# Neural-network predictions

| formula | method | remark | valence-band edge of Si$_{0.8125}$Ge$_{0.0625}$Sn$_{0.125}$ above that of ZnSe [eV] |
|---|---|---|---|
| Si$_{0.8125}$Ge$_{0.0625}$Sn$_{0.125}$/ZnSe on a (001) Si substrate | ML-HSE06+SOC | this method failed a lab check | 1.09 |